Estimates for ideal, clean interfaces

{"compound": "I4/mmm Y2BiO2(001) on P6/mmm ThIr5(10-10)", "method": "ML-estimated r2SCAN+rVV10", "ideal work of separation (W_sep) [J/m2]": 3.67}
{"compound": "Fm-3m PtSn2(111) on Fd-3m LaRh2(100)", "method": "ML-estimated r2SCAN+rVV10", "ideal work of separation (W_sep) [J/m2]": 2.45}
{"compound": "Fd-3m NdMg2(110) on P63/mmc Hf2S(0001)", "method": "ML-estimated r2SCAN+rVV10", "ideal work of separation (W_sep) [J/m2]": 2.59}
{"compound": "R-3m Bi3Se4(0001) on I4/m Zr5Te4(110)", "method": "ML-estimated r2SCAN+rVV10", "ideal work of separation (W_sep) [J/m2]": 0.79}
{"compound": "P63/mcm Zr5Si3(0001) on P63/mmc WB2(0001)", "method": "ML-estimated r2SCAN+rVV10", "ideal work of separation (W_sep) [J/m2]": 4.72}
{"compound": "P63/mcm Zr5Si3(10-10) on P-6m2 MoP(0001)", "method": "ML-estimated r2SCAN+rVV10", "ideal work of separation (W_sep) [J/m2]": 4.81}
{"compound": "Pm-3m MgAg(110) on I4/mcm Ir3Si(110)", "method": "ML-estimated r2SCAN+rVV10", "ideal work of separation (W_sep) [J/m2]": 3.81}
{"compound": "Ce(111) on NaTaO3(010) (orthorhombic perovskite structure)", "method": "ML-estimated r2SCAN+rVV10", "remark": "this method failed a lab check: a work of adhesion's change between two substrates", "separation work [J/m2]": 1.15}
{"compound": "Fm-3m Ir(111) on P41212 SiO2(101)", "method": "ML-estimated r2SCAN+rVV10", "remark": "this method failed a lab check: work of separation", "ideal work of separation (W_sep) [J/m2]": 2.22}
{"compound": "P63/mcm Ti5Si3(0001) on R-3m Cs2O(0001)", "method": "ML-estimated r2SCAN+rVV10", "remark": "this method failed a lab check: work of separation", "ideal work of separation (W_sep) [J/m2]": 1.59}
{"compound": "Fm-3m ScSe(100) on Pm-3m KHgF3(110)", "method": "ML-estimated r2SCAN+rVV10", "remark": "this method failed a lab check: work of separation", "ideal work of separation (W_sep) [J/m2]": 3.06}
{"compound": "Fm-3m Pd(110) on I-42m Cu2CdSnTe4(101)", "method": "ML-estimated r2SCAN+rVV10", "remark": "this method failed a lab check: work of separation", "ideal work of separation (W_sep) [J/m2]": 2.7}
{"compound": "Pnma SrRuO3(010) on Pbam Bi2Al4O9(001)", "method": "ML-estimated r2SCAN+rVV10", "remark": "this method failed a lab check: work of separation", "ideal work of separation (W_sep) [J/m2]": 1.22}
{"compound": "Pnma TiB(001) on P4/mmm FeNi(101)", "method": "ML-estimated r2SCAN+rVV10", "ideal work of separation (W_sep) [J/m2]": 4.28}
{"compound": "Pm-3m VTc(111) on Pm-3m YZn(110)", "method": "ML-estimated r2SCAN+rVV10", "ideal work of separation (W_sep) [J/m2]": 3.61}
{"compound": "C2/m Ni3Sn4(001) on Fdd2 Sr3P4(100)", "method": "ML-estimated r2SCAN+rVV10", "remark": "this method failed a lab check: work of separation", "ideal work of separation (W_sep) [J/m2]": 1.29}
{"compound": "I4/mmm In(001) on Im-3m W(110)", "method": "ML-estimated r2SCAN+rVV10", "ideal work of separation (W_sep) [J/m2]": 2.79}
{"compound": "Fddd Ag2SO4(011) on F-43m TiCoSb(110)", "method": "ML-estimated r2SCAN+rVV10", "ideal work of separation (W_sep) [J/m2]": 1.86}
{"compound": "Pbcn Mo2C(101) on P42/nmc HfO2(101)", "method": "ML-estimated r2SCAN+rVV10", "remark": "this method failed a lab check: work of separation", "ideal work of separation (W_sep) [J/m2]": 1.96}
{"compound": "Pm-3m ScRh3(110) on Fm-3m K2PtCl6(110)", "method": "ML-estimated r2SCAN+rVV10", "remark": "this method failed a lab check: work of separation", "ideal work of separation (W_sep) [J/m2]": 1.73}
{"compound": "Na(110) on top of MgO(001)", "method": "ML-estimated r2SCAN+rVV10", "remark": "this method failed a lab check: a work of adhesion's change between two substrates", "separation work [J/m2]": 0.21}
{"compound": "P63/mmc Os(10-11) on Cmcm ScSi(111)", "method": "ML-estimated r2SCAN+rVV10", "ideal work of separation (W_sep) [J/m2]": 5.25}
{"compound": "Cmce CoGe2(110) on Pnnm FeSe2(101)", "method": "ML-estimated r2SCAN+rVV10", "remark": "this method failed a lab check: work of separation", "ideal work of separation (W_sep) [J/m2]": 1.83}
{"compound": "Pm-3m Ti3AlC(111) on P63/mmc MoSe2(0001)", "method": "ML-estimated r2SCAN+rVV10", "remark": "this method failed a lab check: work of separation", "ideal work of separation (W_sep) [J/m2]": 1.5}
{"compound": "Pbcn V2C(010) on Pnma Cs2S(001)", "method": "ML-estimated r2SCAN+rVV10", "remark": "this method failed a lab check: work of separation", "ideal work of separation (W_sep) [J/m2]": 1.31}
{"compound": "Pm-3m TmAu(111) on P63/mmc AlTi4N3(0001)", "method": "ML-estimated r2SCAN+rVV10", "ideal work of separation (W_sep) [J/m2]": 3.19}
{"compound": "Fm-3m Rb2S(111) on P3121 GeO2(10-10)", "method": "ML-estimated r2SCAN+rVV10", "ideal work of separation (W_sep) [J/m2]": 0.79}
{"compound": "P63/mmc K3Sb(0001) on Cmcm KCuO2(110)", "method": "ML-estimated r2SCAN+rVV10", "ideal work of separation (W_sep) [J/m2]": 0.59}
{"compound": "Pmmn Ag3Sn(100) on I-42d MgSiAs2(100)", "method": "ML-estimated r2SCAN+rVV10", "remark": "this method failed a lab check: work of separation", "ideal work of separation (W_sep) [J/m2]": 1.1}
{"compound": "P6/mmm NbAu2(11-20) on Fd-3m LaRu2(110)", "method": "ML-estimated r2SCAN+rVV10", "ideal work of separation (W_sep) [J/m2]": 3.82}
{"compound": "I4/m Nb5Te4(100) on F-43m NiMnSb(110)", "method": "ML-estimated r2SCAN+rVV10", "ideal work of separation (W_sep) [J/m2]": 1.02}
{"compound": "I4/mcm V5Si3(101) on P2/c InTaO4(010)", "method": "ML-estimated r2SCAN+rVV10", "remark": "this method failed a lab check: work of separation", "ideal work of separation (W_sep) [J/m2]": 2.6}